At the ML-DFT (r2SCAN) level, Y2PtMgGa4 intermetallic (space group #38) shows a Debye temperature (ΘD) of 338 K.

According to ML-DFT (r2SCAN), V4Cr2GeTe10 (space group #47) has a Debye temperature (ΘD) of 238 K.